# Neural-network predictions for known or invented materials

[ML-r2SCAN+U] K4CaNi3F12 (R-3m): energy difference from the first conduction band to the next with the same spin = 0.0 eV
[ML-r2SCAN+U] SnCu₂₆MnGeO₁₉ (P-62m): energy difference from the first conduction band to the next with the same spin = 0.4 eV
[ML-r2SCAN+rVV10] Rb₂SbVS₄ (Fddd): energy difference from the first conduction band to the next with the same spin = 0.0 eV
[ML-r2SCAN+U] NaCrP2O7 (P21/c): energy difference from the first conduction band to the next with the same spin = 0.0 eV
[ML-r2SCAN+rVV10] B₁₀H₈MnO₆ (C2/c): energy difference from the first conduction band to the next with the same spin = 0.0 eV
[ML-r2SCAN+U] Mn₃Cr₂NbAs₆O₂₄ (P1): energy difference from the first conduction band to the next with the same spin = 0.3 eV
[ML-r2SCAN+U] Ce2CdSnSe2S2F2 (P1): energy difference from the first conduction band to the next with the same spin = 0.1 eV
[ML-DFT (r2SCAN)] MoCs₃As₂Se₂O₄F₂₇ (P2₁/m): energy difference from the first conduction band to the next with the same spin = 0.0 eV
[ML-r2SCAN+U] Zn2MnWO6 (P21/c): energy difference from the first conduction band to the next with the same spin = 0.1 eV
[ML-DFT (r2SCAN)] NpLi₂NaO₄ (I4₁): energy difference from the first conduction band to the next with the same spin = 0.1 eV
[ML-DFT (r2SCAN)] Cu2MnGeSe2S2 (C2/c): energy difference from the first conduction band to the next with the same spin = 0.6 eV
[ML-r2SCAN+U] NiTb₂O₄ (P4₂/ncm): energy difference from the first conduction band to the next with the same spin = 0.2 eV
[ML-r2SCAN+rVV10] MoS₂F₁₂ (Fdd2): energy difference from the first conduction band to the next with the same spin = 0.0 eV
[ML-DFT (r2SCAN)] OsRhNa₄O₆ (C2): energy difference from the first conduction band to the next with the same spin = 0.1 eV
[ML-r2SCAN+U] TaCrF₆ (Aem2): energy difference from the first conduction band to the next with the same spin = 0.1 eV
[ML-r2SCAN+U] LiPuBr5 (C2/c): energy difference from the first conduction band to the next with the same spin = 0.0 eV
[ML-r2SCAN+U] RhFeNiO₄ (P-1): energy difference from the first conduction band to the next with the same spin = 0.0 eV
[ML-r2SCAN+U] Sr3UO6 (P21/c): energy difference from the first conduction band to the next with the same spin = 0.0 eV
[ML-r2SCAN+U] GaNiAg₂H₇ (Imma): energy difference from the first conduction band to the next with the same spin = 0.5 eV
[ML-r2SCAN+U] NbFeSrO₅ (C2/c): energy difference from the first conduction band to the next with the same spin = 0.0 eV
[ML-DFT (r2SCAN)] WCrMg₂O₆ (P2₁/c): energy difference from the first conduction band to the next with the same spin = 0.1 eV
[ML-r2SCAN+rVV10] NpCa₃Na₂Se₆ (C2/m): energy difference from the first conduction band to the next with the same spin = 0.0 eV
[ML-r2SCAN+U] IrBiV₂Mn₂O₁₂ (P-1): energy difference from the first conduction band to the next with the same spin = 0.1 eV
[ML-r2SCAN+U] NbMoAlO₆ (P4₂nm): energy difference from the first conduction band to the next with the same spin = 0.0 eV